These calculated values have been blurred a little, so none is exact.

If approximate r²SCAN (Ansatz, on VASP's structure, spin orbit: False) is used for Sb substituting for Si in plane 1 (site 1, 4 Si neighbors) at the a-Ni₀.₅₀Si₀.₅₀/Si interface, sample 3, the resulting segregation energy ΔE_seg vs. bulk is about -1.02 eV.
We consider interstitial indium (Inᵢ) diffusion in zircon-type ZrSiO₄ (#141, q=+1), for which the approximate DFT (r2SCAN) upper bound on the 3D migration barrier is 1.96 eV.
We report the approximate r²SCAN+rVV10 with HSE06 band edges conduction band offset E_c(AlOCl) − E_c(TeO₂) for AlOCl on TeO2 as 1.22 eV.
The E(-2/+1) - E_VBM for a vacancy of Y next to interstitial H in cubic Y2O3 (Ia-3) (remark: the host may rearrange around v_Y–H_i(+1)), according to approximate DFT (r2SCAN), is about 0.06 eV.
Approximate DFT (r2SCAN) | a Σ17(410) grain boundary in Cu with substitutional C at the tight site | segregation energy per point defect | about -0.6 eV
The approximate r²SCAN+rVV10 with HSE06 band edges number for the valence band offset E_v(MgAl₂S₄) − E_v(HfS₂) of 1L-HfS₂/1L-MgAl₂S₄ (remark: this method failed a lab check: barrier for holes) is about 0.8 eV.
For interstitial beryllium (Beᵢ) diffusion in zinc-blende boron nitride (#216, q=+2), the approximate DFT (r2SCAN) ΔE_m for 3D migration is about 2.2 eV.
Approximate hybrid DFT (HSE06) ΔE_m for 3D migration for interstitial argon (Arᵢ) diffusion in 3C-silicon carbide (#216, q=0): 1.80 eV.
Here the interfacial work of separation for the BaZrN₂(001)/Ba₂In₂O₅(100) interface is given by approximate r²SCAN+rVV10 as about 2.18 J/m².
Note on KMgF₃(100) on a hexagonal MoS₂(0001) substrate: conduction band offset E_c(KMgF₃) − E_c(MoS₂) with approximate r²SCAN+rVV10 with HSE06 band edges is 4.6 eV.
Applied to YGe in contact with SiGe(110), approximate r²SCAN with HSE06 band edges gives the electron injection barrier as 1.06 eV.
The approximate DFT (r2SCAN) number for the segregation energy E_seg from the In₀.₅Al₀.₅As interior of Sb in place of As or P at the interface of In0.5Al0.5As on InP(001) (0.72×10¹⁴ per cm²) is about -0.1 eV.
Approximate DFT (r2SCAN) puts the segregation energy E_seg from the In₀.₅Ga₀.₅P interior for N in place of As or P at the interface of In0.5Ga0.5P on GaAs(001) (1.56×10¹⁴ per cm²) at -0.09 eV.
Modelling the complex formed by a substitutional boron atom and a substitutional phosphorus atom in carbon (C) (#227) with approximate DFT (r2SCAN), one finds that the lowest energy found at a separation of 2.95 Å relative to the nearest-neighbor pair (charge state 0) is -0.2 eV.
Modelling the complex formed by a substitutional arsenic atom and a substitutional selenium atom in diamond cubic silicon with approximate hybrid DFT (HSE06), one finds that the binding energy of the complex (neutral defects, energy cost of separating the pair) is about 0.67 eV.
Q: What is the approximate hybrid DFT (HSE06) binding energy of the complex (neutral defects, energy cost of separating the pair) for the complex formed by a lutetium atom occupying a hafnium lattice site and an yttrium atom occupying a hafnium lattice site in baddeleyite-type hafnia? A: about 1.2 eV.
